Estimates from a network trained on simulations for possibly hypothetical materials (not first-principles results):

| formula | functional | remark | result |
|---|---|---|---|
| Ag2SiS3 (10-1)/Te2SO7 (010) heterojunction, coincidence cell 3 | ML-r2SCAN+rVV10 with HSE06 band edges | - | valence band offset of Ag2SiS3 with respect to Te2SO7 3.3 eV |
| K2HgO2 (101)/ZnSe (100) heterojunction | ML-r2SCAN+rVV10 with HSE06 band edges | - | valence band offset of K2HgO2 with respect to ZnSe -1.2 eV |
| SrIn2P2 (0001)/Cu2HgSiTe4 (001) heterojunction | ML-r2SCAN+rVV10 with HSE06 band edges | - | valence band offset of SrIn2P2 with respect to Cu2HgSiTe4 0.4 eV |
| orthorhombic BaTiO3 (010)/CuGaS2 (110) heterojunction | ML-r2SCAN+rVV10 with HSE06 band edges | - | valence band offset of BaTiO3 with respect to CuGaS2 -2.7 eV |
| YBO3 (100)/trigonal Pr2O3 (01-11) heterojunction | ML-r2SCAN+rVV10 with HSE06 band edges | 4f levels left out | valence band offset of YBO3 with respect to Pr2O3 -0.8 eV |
| Fm-3m ThO2(111) on F-43m GaAs(110), fit 2 | ML-r2SCAN+rVV10 with HSE06 band edges | - | valence band offset of ThO2 with respect to GaAs -3.1 eV |
| LaN (100)/ZnRh2O4 (111) heterojunction | ML-r2SCAN+rVV10 with HSE06 band edges | - | valence band offset of LaN with respect to ZnRh2O4 1.4 eV |
| Li2O (111)/YPtSb (110) heterojunction | ML-r2SCAN+rVV10 with HSE06 band edges | - | valence band offset of Li2O with respect to YPtSb -3.6 eV |
| Sr3Sn2O7 (100)/tetragonal PbTiO3 (100) heterojunction | ML-r2SCAN+rVV10 with HSE06 band edges | - | valence band offset of Sr3Sn2O7 with respect to PbTiO3 -1.2 eV |
| ScN (100)/TbNiSb (100) heterojunction | ML-r2SCAN+rVV10 with HSE06 band edges | 4f levels left out | valence band offset of ScN with respect to TbNiSb -0.7 eV |
| RuIn3 (001)/tetragonal HfO2 (001) heterojunction | ML-r2SCAN+rVV10 with HSE06 band edges | - | valence band offset of RuIn3 with respect to HfO2 4.8 eV |
| trigonal GeO2 (10-10)/MnTiO3 (10-14) heterojunction | ML-r2SCAN+rVV10 with HSE06 band edges | - | valence band offset of GeO2 with respect to MnTiO3 -2.3 eV |
| R-3m KLuS2(0001) on P63/mmc BaAgP(0001) | ML-r2SCAN+rVV10 with HSE06 band edges | - | valence band offset of KLuS2 with respect to BaAgP -2.4 eV |
| SrTiN2 (001)/TiO2 (100) (P42/mnm) heterojunction, coincidence cell 2 | ML-r2SCAN+rVV10 with HSE06 band edges | - | valence band offset of SrTiN2 with respect to TiO2 2.7 eV |
| cubic GaN (110)/Bi2MgO6 (101) heterojunction | ML-r2SCAN+rVV10 with HSE06 band edges | - | valence band offset of GaN with respect to Bi2MgO6 0.8 eV |
| F-43m YNiSb(110) on R-3c NdAlO3(01-12) | ML-r2SCAN+rVV10 with HSE06 band edges | 4f levels left out | valence band offset of YNiSb with respect to NdAlO3 3.3 eV |